Surrogate-model predictions

[estimated r²SCAN+rVV10] film of BaNbO3(100) on BeTe(110) (remark: this method failed a lab check: work of separation): work of separation = 0.77 J/m²
[estimated r²SCAN+rVV10] film of LaOBr(001) on LaInO3(100): work of separation = 0.45 J/m²
[estimated r²SCAN+rVV10] Fd-3m Bi2Ru2O7(110) on Pm-3m FeCo(110): work of separation = 2.74 J/m²
[estimated r²SCAN+rVV10] film of Be(10-11) on Ti(10-11): work of separation = 3.96 J/m²
[estimated r²SCAN+rVV10] film of Mo(111) on Ni3B(010): work of separation = 5.26 J/m²
[estimated r²SCAN+rVV10] film of TiAl3(001) on AgScO2(0001) (remark: this method failed a lab check: work of separation): work of separation = 2.41 J/m²
[estimated r²SCAN+rVV10] film of CoGe(110) on PdTe(10-10): work of separation = 1.89 J/m²
[estimated r²SCAN+rVV10] film of Ta2Si(211) on trigonal Pr2O3(0001) (remark: this method failed a lab check: work of separation): work of separation = 1.83 J/m²
[estimated r²SCAN+rVV10] Pmn21 WTe2(001) on C2/c Lu2SiO5(20-1) (remark: this method failed a lab check: work of separation): work of separation = 0.4 J/m²
[estimated r²SCAN+rVV10] Cr(110) coating on Li2CO3(001) (zabuyelite type) (remark: this method failed a lab check: a work of adhesion's change between two substrates): work of separation = 0.44 J/m²
[estimated r²SCAN+rVV10] P63/mcm Zr5Al3C(10-10) on P-4m2 AlGaAs2(100) [zincblende (110)] (remark: this method failed a lab check: work of separation): work of separation = 2.06 J/m²
[estimated r²SCAN+rVV10] film of PbF2(111) on Te(10-10): work of separation = 0.24 J/m²
[estimated r²SCAN+rVV10] film of Na(100) on LuRh2(110): work of separation = 1.56 J/m²
[estimated r²SCAN+rVV10] film of FeAl6(100) on tetragonal PbTiO3(100) (remark: this method failed a lab check: work of separation): work of separation = 1.56 J/m²
[estimated r²SCAN+rVV10] Fm-3m ZrN(100) on Immm LiC(101) (remark: this method failed a lab check: work of separation): work of separation = 1.3 J/m²
[estimated r²SCAN+rVV10] film of WN(10-10) on KTaO3(100) (remark: this method failed a lab check: work of separation): work of separation = 0.67 J/m²
[estimated r²SCAN+rVV10] film of InI(010) on ScNbO4(11-1): work of separation = 0.41 J/m²
[estimated r²SCAN+rVV10] film of TaON(100) on Cr2O3(01-12): work of separation = 3.13 J/m²
[estimated r²SCAN+rVV10] Zn(0001) coating on HfC(110) (rock salt type) (remark: this method has passed no lab check, and failed one on pairs that react): work of separation = 3.09 J/m²
[estimated r²SCAN+rVV10] film of Pt2Si3(0001) on TlF3(101) (remark: this method failed a lab check: work of separation): work of separation = 4.29 J/m²
[estimated r²SCAN+rVV10] film of fcc Co(100) on Ba2ZrO4(001) (remark: this method failed a lab check: work of separation): work of separation = 0.74 J/m²
[estimated r²SCAN+rVV10] P63/mmc Zr(10-10) on C2/c LaNbO4(110) (remark: this method failed a lab check: work of separation): work of separation = 1.62 J/m²
[estimated r²SCAN+rVV10] film of MgSe(100) on La3TaO7(001): work of separation = 1.07 J/m²
[estimated r²SCAN+rVV10] film of BaAl2O4(0001) on La2Si2O7(001): work of separation = 2.1 J/m²
[estimated r²SCAN+rVV10] film of Rb2PbCl6(111) on hexagonal MoTe2(0001): work of separation = 0.29 J/m²
[estimated r²SCAN+rVV10] film of Mo3B2(100) on ZnCl2(010) (remark: this method failed a lab check: work of separation): work of separation = 2.17 J/m²
[estimated r²SCAN+rVV10] film of Cu2CdGeTe4(001) on cubic GaN(100): work of separation = 1.66 J/m²
[estimated r²SCAN+rVV10] film of Y4C5(110) on YNi2(100): work of separation = 2.61 J/m²
[estimated r²SCAN+rVV10] film of FeAl3Si2(001) on Ag2F(01-11): work of separation = 2.61 J/m²
[estimated r²SCAN+rVV10] Cmcm NbB(010) on Pm-3m HoHg(100): work of separation = 3.49 J/m²
[estimated r²SCAN+rVV10] film of LaPb3(111) on SrMg2Sb2(0001) (remark: this method failed a lab check: work of separation): work of separation = 0.8 J/m²
[estimated r²SCAN+rVV10] film of Nb2AlC(0001) on CuGaTe2(103) (remark: this method failed a lab check: work of separation): work of separation = 2.87 J/m²